A fitted model's guesses for possibly hypothetical materials (not calculations):

crystal	space group	case	method	remark	result
ordered NaSe0.5S0.5	P-6m2	at 300 K	ML-r2SCAN meta-GGA	-	isotope-pure lattice thermal conductivity (LTC) 1.69 W/(m·K)
Ta-terminated tungsten carbide-type TaN (10−12)/RuAl (110) interface	-	-	ML-r2SCAN+rVV10	this method failed a lab check	separation work 4.29 J/m2
pyrite-type osmium ditelluride	-	(511) facet	ML-r2SCAN meta-GGA	-	surface formation energy 1.25 J/m2
Sc2Nb3Ge3	Amm2	-	ML-r2SCAN meta-GGA	-	estimated E_gap 0.00 eV
Be8Zn3HgSe12	Cm	(010) facet, from the bulk band edges	ML-HSE06 hybrid DFT	-	E_vac − E_VBM 6.03 eV
Rb3Sb(O2)4	I-42m	(112) surface	ML-r2SCAN meta-GGA	-	E_vac − E_VBM 3.97 eV
C3H2F3N	P212121	F vacancy	ML-DD-RSH-CAM	further charges may be stable	(0/+) level relative to the valence band maximum 3.97 eV
NaVHSb2O8	Pc	-	ML-r2SCAN+U	-	ΔHf -1.82 eV atom⁻¹
ordered ZnTe0.5Se0.5	P21	-	ML-r2SCAN+rVV10	-	average LTC at 300 K excluding isotope scattering, from r2SCAN Boltzmann transport calculations 9.5 W/(m·K)
Cu2ZnHf	Cmcm	-	ML-r2SCAN meta-GGA	-	estimated E_gap 0.00 eV
TiCu on a 3C-SiC (100) substrate	-	-	ML-r2SCAN meta-GGA	-	interfacial energy 1.03 J/m2
Ag2ZnSiTe2Se2	Pmn21	-	ML-HSE06 with spin-orbit coupling	-	estimated E_gap 1.22 eV
PdCoO2 on a GaN (10-10) substrate	-	-	ML-r2SCAN meta-GGA	-	interfacial energy -0.45 J/m2
ZrxHf1−xSe2 (x = 0.6)/Ge stack	-	-	ML-r2SCAN with hybrid band edges	a learned potential made the glass; this method failed a lab check	conduction band offset (Zr0.6Hf0.4Se2 relative to Ge) 1.38 eV
Ca3Zn9Ni6Te6Pt4	Cmcm	-	ML-r2SCAN meta-GGA	-	G 33.6 GPa
TbBe2Sc	Pnma	(010) surface	ML-r2SCAN meta-GGA	-	electron work function 3.12 eV